ML-r²SCAN+rVV10 gives non-crystalline niobium aluminum oxide (Nb0.96Al0.04O2.46) (remark: a learned potential made the glass) a ΔE_form of -2.85 eV per atom.

ML-r²SCAN+rVV10 predicts that non-crystalline SiBaCaON (31.3 at.% Si, 6.8 at.% Ba, 2 at.% Ca, 37.2 at.% O and 22.8 at.% N) (remark: a learned potential made the glass) has a ΔE_form of -2.30 eV per atom.

ML-r²SCAN+rVV10 gives amorphous P35Si31La22Zr12 oxide (remark: a learned potential made the glass) a ΔE_form of -3.07 eV per atom.

ML-r²SCAN+rVV10 gives non-crystalline zinc tungsten germanium lanthanum oxide (Zn0.38W0.28Ge0.25La0.09O1.855) (remark: a learned potential made the glass) a ΔE_form of -2.08 eV per atom.

ML-r²SCAN+rVV10 predicts that non-crystalline Te-Ti-Sb-S (24 at.% Ti, 9 at.% Sb and 4 at.% S, balance Te) (remark: a learned potential made the glass) has a ΔE_form of -0.35 eV per atom.

ML-r²SCAN+rVV10 predicts that amorphous Ge32Sb14Se54 (remark: a learned potential made the glass) has a ΔE_form of -0.14 eV per atom.

ML-r²SCAN+rVV10 predicts that non-crystalline Ge-Te-S-Zn (29 at.% Te, 22 at.% S and 10 at.% Zn, balance Ge) (remark: a learned potential made the glass) has a ΔE_form of -0.13 eV per atom.

ML-r2SCAN predicts that a-Fe-B-Ga (18 at.% B and 5 at.% Ga, balance Fe) (remark: a learned potential made the glass) has a ΔE_form of 0.03 eV per atom.

ML-r²SCAN+rVV10 gives non-crystalline Ge-Te-Se (37 at.% Te and 14 at.% Se, balance Ge) (remark: a learned potential made the glass) a ΔE_form of 0.02 eV per atom.

ML-r²SCAN+rVV10 predicts that non-crystalline hafnium titanium aluminum oxide (Hf0.75Ti0.16Al0.09O1.955) (remark: a learned potential made the glass) has a ΔE_form of -3.62 eV per atom.

ML-r²SCAN+rVV10 predicts that non-crystalline Zr-H-N-C (32 at.% H, 25 at.% N and 11 at.% C, balance Zr, 2.401 g/cc) (remark: a learned potential made the glass) has a ΔE_form of -1.11 eV per atom.

ML-r²SCAN+rVV10 gives non-crystalline As-Ag-Se (31 at.% Ag and 29 at.% Se, balance As) (remark: a learned potential made the glass) a ΔE_form of 0.04 eV per atom.